Estimates from a network trained on simulations (not calculations).

1. film of crystalline W₃Hf on a-SiO₂: ML-r²SCAN (remark: a learned potential made the glass) unrelaxed work of separation 2.7 J/m²
2. Sb3Y on amorphous ZrO2: ML-r²SCAN (remark: a learned potential made the glass) unrelaxed work of separation 1.5 J/m²
3. film of iron on a-HfO₂, with 4.5 interfacial O atoms per nm²: ML-r²SCAN (remark: a learned potential made the glass) unrelaxed work of separation 2.8 J/m²
4. crystalline Ag on amorphous SiO2: ML-r²SCAN (remark: a learned potential made the glass) unrelaxed work of separation 0.1 J/m²
5. film of SbW on a-Al₂O₃: ML-r²SCAN (remark: a learned potential made the glass) unrelaxed work of separation 0.2 J/m²
6. crystalline HfWC2 on amorphous ZrO2: ML-r²SCAN (remark: a learned potential made the glass) unrelaxed work of separation 2.2 J/m²
7. film of crystalline tantalum carbide on a-Al₂O₃: ML-r²SCAN (remark: a learned potential made the glass) unrelaxed work of separation 1.4 J/m²
8. film of crystalline Mo₃Pt on a-HfO₂, with 2 interfacial O atoms per nm²: ML-r²SCAN (remark: a learned potential made the glass) unrelaxed work of separation 3.0 J/m²
9. film of crystalline W₃ZrN₄ on a-ZrO₂, with 7 interfacial O atoms per nm²: ML-r²SCAN (remark: a learned potential made the glass) unrelaxed work of separation 4.0 J/m²
10. film of largely disordered PbRu on a-Al₂O₃, with 2 interfacial O atoms per nm²: ML-r²SCAN (remark: a learned potential made the glass) unrelaxed work of separation 1.2 J/m²
11. film of largely disordered CuSr on a-ZrO₂: ML-r²SCAN (remark: a learned potential made the glass) unrelaxed work of separation 3.1 J/m²
12. film of Ta₃Zn on a-Al₂O₃: ML-r²SCAN (remark: a learned potential made the glass) unrelaxed work of separation 1.9 J/m²
13. film of crystalline Ti₃Hf on a-HfO₂, with 7 interfacial O atoms per nm²: ML-r²SCAN (remark: a learned potential made the glass) unrelaxed work of separation 3.3 J/m²
14. film of Pb₃Ti on a-HfO₂: ML-r²SCAN (remark: a learned potential made the glass) unrelaxed work of separation 0.9 J/m²
15. film of Zn₃Pt on a-ZrO₂: ML-r²SCAN (remark: a learned potential made the glass) unrelaxed work of separation 1.2 J/m²
16. film of crystalline W₃Pt on a-ZrO₂: ML-r²SCAN (remark: a learned potential made the glass) unrelaxed work of separation 3.2 J/m²
17. film of tantalum trialuminide on a-HfO₂: ML-r²SCAN (remark: a learned potential made the glass) unrelaxed work of separation 2.0 J/m²
18. film of largely disordered CaCr on a-Al₂O₃, with 2 interfacial O atoms per nm²: ML-r²SCAN (remark: a learned potential made the glass) unrelaxed work of separation 3.1 J/m²
19. film of Mg₃W on a-ZrO₂, with 7 interfacial O atoms per nm²: ML-r²SCAN (remark: a learned potential made the glass) unrelaxed work of separation 3.3 J/m²
20. Ir3Re on amorphous Al2O3: ML-r²SCAN (remark: a learned potential made the glass) unrelaxed work of separation 1.6 J/m²
21. largely disordered NbPt on amorphous ZrO2: ML-r²SCAN (remark: a learned potential made the glass) unrelaxed work of separation 3.8 J/m²
22. film of AuCo on a-ZrO₂: ML-r²SCAN (remark: a learned potential made the glass) unrelaxed work of separation 0.8 J/m²
23. film of Ni₃Ca on a-Al₂O₃, with 2 interfacial O atoms per nm²: ML-r²SCAN (remark: a learned potential made the glass) unrelaxed work of separation 2.4 J/m²
24. film of largely disordered CaW on a-HfO₂: ML-r²SCAN (remark: a learned potential made the glass) unrelaxed work of separation 3.5 J/m²
25. crystalline Ta3TiC4 on amorphous ZrO2 with 4.5 O/nm² between them: ML-r²SCAN (remark: a learned potential made the glass) unrelaxed work of separation 3.8 J/m²
26. film of CoIr on a-ZrO₂, with 4.5 interfacial O atoms per nm²: ML-r²SCAN (remark: a learned potential made the glass) unrelaxed work of separation 2.4 J/m²
27. film of crystalline WZrN₂ on a-HfO₂, with 4.5 interfacial O atoms per nm²: ML-r²SCAN (remark: a learned potential made the glass) unrelaxed work of separation 4.6 J/m²
28. film of Ga₃Ir on a-ZrO₂: ML-r²SCAN (remark: a learned potential made the glass) unrelaxed work of separation 1.0 J/m²
29. Ga3Zn on amorphous Al2O3: ML-r²SCAN (remark: a learned potential made the glass) unrelaxed work of separation 0.7 J/m²
30. film of crystalline Ta₃Ti on a-ZrO₂: ML-r²SCAN (remark: a learned potential made the glass) unrelaxed work of separation 3.9 J/m²
31. film of MnTi on a-HfO₂, with 2 interfacial O atoms per nm²: ML-r²SCAN (remark: a learned potential made the glass) unrelaxed work of separation 3.8 J/m²
32. film of MnMo on a-ZrO₂: ML-r²SCAN (remark: a learned potential made the glass) unrelaxed work of separation 3.0 J/m²